Approximate values: calculated results with some random noise added.

For a system consisting of a vacancy on the In sublattice next to Ga incorporated on the In sublattice in bixbyite In₂O₃ (#206) (remark: Ga_In–v_In(+2) can rearrange into a lower defect; the host may rearrange around Ga_In–v_In(+2); v_In(+2) can rearrange into a lower defect; the host may rearrange around v_In(+2)), the approximate r²SCAN association energy (Ga_In⁰ + V_In²⁺ → (Ga_In-V_In)²⁺, energy released on pairing) is 0.01 eV.
System: a Σ9(114) boundary in tungsten with oxygen occupying interstice 1 in a simulation cell 2 times the base size; functional: approximate r2SCAN (Ansatz, on a learned potential's structure, mesh ang: 32); segregation energy per defect: about -2.5 eV.
[approximate r2SCAN+rVV10 with HSE06 band edges] The valence band discontinuity ΔEv (positive if higher in Mo₀.₅W₀.₅Se₂) for a WSi₂N₄/MoₓW₁₋ₓSe₂ (x = 0.5) van der Waals heterostructure (remark: this method failed a lab check: barrier for holes) is about 0.3 eV.
We consider the In-doped a-Ni₀.₅₀(Si,Ge)0.50/Si₀.₅Ge₀.₅ interface (sample 3, dopant on Si site 3 in layer 2, coordination 2 Ni + 2 Ge + 2 Si), for which the approximate r2SCAN (VASP, relaxed) ΔΦBn is -0.1 eV.
Within approximate r²SCAN, the ΔE (interstitial in In₀.₅Ga₀.₅As interior minus main interface site) for H as an interstitial at the interface of In0.5Al0.5As on In0.5Ga0.5As(001) (1.44×10¹⁴ per cm²) comes to about -0.03 eV.
For the interface of GaAs grown on (001) germanium, the approximate HSE valence band discontinuity ΔEv (positive if higher in GaAs) is -0.73 eV.
The short answer is that the approximate r²SCAN Em (3D) for diffusion of Zn-site Ca via Zn vacancies in zinc-blende ZnS (-2 charge state) (remark: The r2SCAN search in 216 sites also met a path whose top is at only about 1.3 eV) is about 2.1 eV.
The approximate HSE functional places the association energy (neutral pair from neutral constituents, energy released on pairing) for Zr incorporated on the Ga sublattice next to S incorporated on the O sublattice in β-Ga₂O₃ (#12) at -0.24 eV.
The approximate r²SCAN result for the solute segregation energy ΔE_seg referenced to a bulk-like site in Ge of Te substituting for Ge at the interface between GaAs and the Ge(110) substrate (at a coverage of 1.46 × 10¹⁴ atoms cm⁻²) is -0.29 eV.
The approximate r2SCAN+rVV10 number for the work of separation of a cubic Ti₃AlC(100)/tetragonal Ti₄O₅(001) junction is about 3.96 J/m².
Q: What is the approximate r2SCAN+rVV10 with HSE06 band edges valence band discontinuity ΔEv (positive if higher in Ge₂Sb₂Te₅) for P-3m1 Ge2Sb2Te5(0001) on Fdd2 Ag2O3(110)? A: about 1.17 eV.
Using approximate r2SCAN+rVV10, we find that the rigid work of separation for monolayer GaTe on Re(10-10) (remark: the sheet didn't stay whole) is 1.64 J/m².
Approximate HSE puts the metastable (2+/1+) level relative to the valence band maximum for a H interstitial next to S incorporated on the N sublattice in BN (#216) (remark: S_N–H_i(+2) is lower with its parts further apart) at 2.8 eV.
